# Properties predicted by machine learning for materials that may not exist

With ML-r2SCAN+rVV10, we obtain for R-3m Sb2Te3(0001) on P42/mnm TiO2(100), fit 3 (remark: this method failed a lab check) a work of separation per unit area of 0.24 J m-2.
With ML-r2SCAN+rVV10, we obtain for Ta$_2$B(001) (I4/mcm)/CsAu(100) (Pm-3m), fit 2 (remark: this method failed a lab check) a work of separation per unit area of 2.09 J m-2.
Calculations on IrGe(011) (Pnma)/Bi$_2$Se$_3$O$_{10}$(100) (C2/c) with ML-r2SCAN+rVV10 (remark: this method failed a lab check) yield a work of separation per unit area of 0.74 J m-2.
With ML-r2SCAN+rVV10, we obtain for AuSn$_4$(001) (Ccce)/Al(110) (Fm-3m) (remark: this method failed a lab check) a work of separation per unit area of 1.38 J m-2.
Calculations on K(110) (Im-3m)/CdSnAs$_2$(100) (I-42d) with ML-r2SCAN+rVV10 (remark: this method failed a lab check) yield a work of separation per unit area of 0.98 J m-2.
Calculations on ScPd$_3$(111) (Pm-3m)/GaSb(110) (F-43m) with ML-r2SCAN+rVV10 (remark: this method failed a lab check) yield a work of separation per unit area of 2.13 J m-2.
With ML-r2SCAN+rVV10, we obtain for I4/mmm Pt2Si(100) on I4/mmm Ba3In2O6(001) (remark: this method failed a lab check) a work of separation per unit area of 1.20 J m-2.
With ML-r2SCAN+rVV10, we obtain for HfSiS(001) (P4/nmm)/ZrO$_2$(001) (P4$_2$/nmc) (remark: this method failed a lab check) a work of separation per unit area of 0.50 J m-2.